{"formula": "BBe2N4P", "sg": "P63/mcm", "xc": "ML-r2SCAN, quasi-harmonic to first order", "r²SCAN orientation-averaged coefficient of linear thermal expansion at room temperature [×10⁻⁶ K⁻¹]": 3.1}
{"formula": "Cu3MgTe4", "sg": "P-43m", "xc": "ML-r2SCAN", "ΔHf [eV atom⁻¹]": -0.25}